Predictions of a model fitted to DFT for materials that may not exist (not simulated directly):

ML-r2SCAN run on (010)-oriented BNNd surface (space group #63) finished: surface energy = 1.17 J/m2